Estimates, from a fitted model

Each compound, then its ML-estimated melting point [K]
CaBi: 1332
Ga$_2$Ag: 562
Lu26Si9Ru8: 1673
Pr$_2$N$_7$: 1175
GaAgSnS$_3$: 962
Ba$_{2.1}$Mn$_{0.9}$P (No. 82): 1173
FeTeS$_4$: 820
Cr$_{1.21}$O$_{0.01}$Te$_{1.99}$: 1225